Al (111)–rock salt-structured SrO (110) interface | ML-r2SCAN+rVV10 with HSE06 band edges | electron barrier 0.76 eV
Cu2GaB3(010) slab in #63 | ML-r2SCAN meta-GGA | work function 4.63 eV
GaSb/Al0.5Ga0.5P on GaAs(001) | ML-HSE06 + spin-orbit coupling (remark: this method failed a lab check) | hole barrier from the first layer into the second 1.70 eV
BiSn8Cl7(110) slab in #216 | an ML model of the study of adsorption in HSE06 (starting from r2SCAN's structures) | adsorption energy of S by HSE06 0.15 eV
Cd3ZnTe4 in #215, substitutional Ni on the Cd site | ML-r2SCAN+rVV10 with HSE06 band edges (remark: further charges may be stable) | transition level above valence band (+1/0) 0.04 eV
As18Ge13Sb8Te55Se6 glass | an ML model of a learned potential | density 5.34 g/cm³
Mg in Im-3m, dilute Fe solute | ML-r2SCAN meta-GGA | heat of solution from its element 0.98 eV
amorphous Ge60Zr22Hf12Bi6 oxide | ML-r2SCAN with HSE06's shift (remark: a learned potential made the glass; this method failed a lab check) | estimated Tauc gap 4.91 eV
Zr4Ac9Ba2Sb15O46 in #2 | ML-r2SCAN meta-GGA | electronic permittivity 4.51
Al13Zr5Y2 in #123 | ML-r2SCAN meta-GGA | estimated band gap 0.00 eV
Ti2CCl2/monolayer MoSSe (Se side down) | ML-r2SCAN+rVV10 | unrelaxed work of separation 0.29 J/m²
62La2O3-38Nb2O5 glass (mol%) | ML-r2SCAN+rVV10 (remark: a learned potential made the glass) | formation energy -3.46 eV/atom
film of SbI3 (0001) on CaZn2P2 (0001) | ML-r2SCAN+rVV10 with HSE06 band edges | valence offset (film less substrate) -1.92 eV
AlBa2SbO6(100) slab in #225 | ML-r2SCAN meta-GGA | surface energy 1.18 J/m2
Al (100)/monolayer PtS2 | ML-r2SCAN+rVV10 | unrelaxed work of separation 0.82 J/m²
MnSrF6(11-20) slab in #166 | ML-r2SCAN+U | ionization potential 9.55 eV
Sr6Ca9As10 in P-6m2 | ML-r2SCAN meta-GGA | mean linear thermal expansion at 300 K 14.7 ppm/K
NiTiF6 in R-3 | ML-r2SCAN+U+rVV10 | electron effective mass 28 m_e
Au3Cs3Br6Cl4F2 in #15 | ML-r2SCAN+rVV10 | formation energy -1.16 eV/atom
Ag2Co5Hf in #139 | ML-r2SCAN meta-GGA | shear modulus 58 GPa
a-MgSiO3 on Si | ML-r2SCAN with hybrid band edges (remark: a learned potential made the glass; this method failed a lab check) | electron barrier 2.17 eV
Sc2IrO6 in P42/mnm | ML-r2SCAN meta-GGA | bulk modulus 197 GPa
Ca3Se2O6Cl2 in #5 | ML-r2SCAN, quasi-harmonic to first order | mean linear thermal expansion at 300 K by r2SCAN 18.0 10⁻⁶/K
CuKSi3(112) slab in #107 | ML-r2SCAN meta-GGA | surface energy 0.52 J/m2